Ca3Zn3AgHg3Rh12 (I23) was studied in ML-r2SCAN meta-GGA, where its formation energy equals -0.2 eV/atom.

Within ML-r2SCAN meta-GGA, Na2AuSb (Cmcm) (remark: without LO-TO splitting) is found to have a highest zone-center phonon of 204 cm-1.

HfZr2Zn3 (P4/mmm) was studied in ML-r2SCAN meta-GGA, where its estimated band gap equals 0.0 eV.

Within ML-r2SCAN meta-GGA, the (001) surface of BaGe2O4 (P212121) (from the bulk band edges) is found to have an ionization potential of 5.3 eV.

a two-layer La2S2Se slab was studied in ML-r2SCAN+rVV10 (remark: this method failed a lab check), where its work of separation equals 0.33 J/m².

The S–Pd antisite pair in Pd2SeS (P-4) (charge: 0) was studied in ML-r2SCAN+rVV10, where its energy to exchange two nearby atoms equals 3.1 eV.

Within ML-r2SCAN+U, GeVO(AsO4) (R-3m) (remark: without LO-TO splitting) is found to have a highest zone-center phonon of 928 cm-1.

The (211) surface plane of Zr2CrRe (Fm-3m) was studied in ML-r2SCAN meta-GGA, where its work function equals 3.6 eV.